Estimated by a model fitted to DFT

SiC, Sn_Si + V_Si complex carrying total charge -2, 3C / ML-estimated r2SCAN / migration barrier: 3.7 eV
β-Ga2O3 (space group C2/m), 1NN complex of a single La atom replacing Ga with the N_i defect / ML-estimated HSE06 (remark: shallow levels aren't counted) / transition level above valence band (+1/0): 2.35 eV